Formula  Method  Remark  Ideal work of separation [J/m^2]
bilayer Sr2FeO3I  ML-r2SCAN+rVV10  this method failed a lab check  0.295
bilayer HfFeTe  ML-r2SCAN+rVV10  this method failed a lab check  0.437
bilayer NaOs2O4(OH)  ML-r2SCAN+rVV10  this method failed a lab check  0.641
bilayer InOI  ML-r2SCAN+rVV10  this method failed a lab check  0.227
bilayer LuS3  ML-r2SCAN+rVV10  this method failed a lab check  0.353
bilayer AcSeBr  ML-r2SCAN+rVV10  this method failed a lab check  0.281
bilayer BiOI  ML-r2SCAN+rVV10  this method failed a lab check  0.270
bilayer Nb3Cl8  ML-r2SCAN+rVV10  this method failed a lab check  0.232
bilayer TaRuS4  ML-r2SCAN+rVV10  this method failed a lab check  0.364
bilayer CoNBr2  ML-r2SCAN+rVV10  this method failed a lab check  0.205
bilayer SrPTe3  ML-r2SCAN+rVV10  this method failed a lab check  0.272
bilayer PbRuS4  ML-r2SCAN+rVV10  this method failed a lab check  0.417
bilayer HgBi2Te4  ML-r2SCAN+rVV10  this method failed a lab check  0.327
bilayer FeI2O6  ML-r2SCAN+rVV10  this method failed a lab check  0.691
bilayer PCl3  ML-r2SCAN+rVV10  this method failed a lab check  0.152
bilayer Zn2Al2Te5  ML-r2SCAN+rVV10  this method failed a lab check  0.265